Properties predicted by machine learning for materials that may not exist (not calculations)

| compound | space group | case | method | remark | result |
|---|---|---|---|---|---|
| tetragonal Cu2 Mg1 S4 Ti1 (101) surface | P-42m | - | ML-r2SCAN | - | surface energy 0.54 J/m² |
| CuZn(110) on TiO2(101) (anatase structure) | - | - | ML-r2SCAN+rVV10 | this method failed a lab check | work of separation 0.68 J/m² |
| orthorhombic Ge3 K1 Te4 (010) surface | Cmmm | - | ML-r2SCAN+rVV10 | - | surface energy 0.25 J/m² |
| monoclinic H5 Na1 O7 Zr2 | P21/c | - | ML-r2SCAN | - | shear modulus 28.7 GPa |
| trigonal Co1 Er2 Pt3 Rh6 V2 | P-3 | - | ML-r2SCAN | - | resistivity at 300 K 48 μΩ cm |
| KNa2Cr3O9F3 | P-1 | - | ML-r2SCAN | - | static permittivity 5.75 |
| a-Si0.5Y0.33Sr0.17O0.995N0.447 | - | - | an ML model of a learned potential | - | density 3.94 g/cm³ |
| ZnSb | Pbca | Si on Sb's site | ML-DD-RSH-CAM | further charges may be stable | transition level above valence band (0/-1) 0.00 eV |
| orthorhombic Ag3 F19 Hf4 | Fmmm | - | ML-r2SCAN | - | energy of formation -3.40 eV per atom |
| KAlTe2 | Pmc21 | - | ML-r2SCAN | - | static permittivity 8.7 |
| bilayer CrAgP2S6 | - | - | ML-r2SCAN+rVV10 | this method failed a lab check | work of separation 0.252 J/m² |
| cubic Ga1 Ir1 Li1 Ta1 | F-43m | - | ML-r2SCAN | - | shear modulus 96 GPa |
| tetragonal Cu1 I5 Na4 | P4/n | - | ML-r2SCAN | - | electronic permittivity by r2SCAN 3.41 |
| cubic C4 Ta1 Ti3 | Pm-3m | - | ML-PBEsol with spin–orbit coupling | - | resistivity at 300 K 13.1 μΩ cm |
| a-ZrO2 covered by largely disordered ZrTi | - | - | ML-r2SCAN | a learned potential made the glass; this method failed a lab check | effective work function 3.62 eV |
| amorphous As22S41Se37 | - | - | ML-r2SCAN | a learned potential made the glass | static dielectric constant 7.9 |
| triclinic Lu2 S8 Sr1 Y2 | P-1 | - | ML-HSE06 | - | estimated band gap 2.41 eV |
| orthorhombic Bi1 Na1 Se2 | Cmme | - | ML-r2SCAN+rVV10 | - | energy of formation -0.84 eV per atom |
| C11H11F3Ba2O3S | P-1 | - | ML-r2SCAN+rVV10 | - | mean electron mass 5.6 electron masses |
| monoclinic F8 Mg1 Y2 | C2/m | - | ML-r2SCAN | without LO-TO splitting | top optical phonon 557 cm⁻¹ |
| cubic radium oxide | Fm-3m | radium diffusion via vacancies, ion charge: 2, path: the easiest | ML-r2SCAN on a learned potential's paths | - | migration barrier 1.25 eV |
| amorphous Sn87Ga9In4 oxide | - | - | ML-r2SCAN+rVV10 | a learned potential made the glass | Young's modulus 129 GPa |
| tetragonal Cu1 Pd3 Y1 Zr11 (112) surface | P42/mnm | - | ML-r2SCAN | - | surface energy 1.78 J/m² |
| amorphous 40.9Al2O3-54SiO2-5.1La2O3 (mol%) | - | - | an ML model of a learned potential | - | density 2.91 g/cm³ |